Approximate values from a learned model for possibly hypothetical materials.

crystal & symmetry & case & method & remark & result \\
\hline
Bi & R-3m & dilute Si solute & ML-r2SCAN+rVV10 & - & E$_{sol}$ relative to the pure solute element 1.23 eV \\
amorphous Hf$_{0.95}$P$_{0.05}$O$_{1.763}$N$_{0.174}$ & - & - & ML-r2SCAN+rVV10 & a learned potential made the glass & mass per unit volume 9.25 g/cm3 \\
W$_3$Zr$_2$N$_6$ & #193 & - & ML-r2SCAN & - & r2SCAN plasma frequency 1.70 eV \\
PtK$_2$Te$_2$ & #71 & v$_{\mathrm{Te}}$ & ML-HSE06 & further charges may be stable & charge-state transition level (+1/0) referenced to the VBM 0.39 eV \\
Rh & #194 & dilute limit of Ga doping & ML-r2SCAN & - & E$_{sol}$ relative to the pure solute element -1.21 eV \\
Ni(001)–TaSi$_2$(0001) (C40 structure) interface & - & - & ML-r2SCAN+rVV10 & this method failed a lab check & separation work 5.14 J m-2 \\
amorphous 55In$_2$O$_3$-25B$_2$O$_3$-20Al$_2$O$_3$ (mol%) & - & - & ML-r2SCAN+rVV10 & a learned potential made the glass & mass per unit volume 5.26 g/cm3 \\
SnAg$_2$Ba & #166 & - & ML-r2SCAN & - & ΔE$_f$ -0.37 eV per atom \\
Au(111)–Y$_2$O$_3$(110) (bixbyite structure) interface & - & - & ML-r2SCAN+rVV10 with HSE06 band edges & - & Schottky barrier Φ$_n$ 3.31 eV \\
GaAuAl$_4$ & #124 & - & ML-r2SCAN & - & K$_0$ 92 GPa \\
Sr$_2$Si & #62 & Li$_{\mathrm{Sr}}$ & ML-r2SCAN with HSE06 band edges & further charges may be stable & acceptor ionization energy (0/−1) 0.01 eV \\
GaAs(100) covered by HfSi$_2$ & - & - & ML-r2SCAN & - & interface energy E$_{int}$ 0.21 J m-2 \\
Fe$_9$Cs$_7$O$_{18}$ & #2 & - & ML-r2SCAN+U+rVV10 & - & K$_0$ 43.7 GPa \\
Ti$_8$MnBa$_7$O$_{24}$ & #107 & As$_{\mathrm{O}}$ & an ML model of the study of a defect (r2SCAN, against HSE06's band edges) & further charges may be stable & defect formation energy for a midgap Fermi level, minimized over the allowed atomic chemical potentials 3.16 eV \\
Li2U3Ag4O12 & P21/c & - & ML-r2SCAN & - & high-frequency relative permittivity 5.02 \\
YScSbAs & #160 & - & ML-HSE06 & - & predicted VBM–CBM gap 0.00 eV \\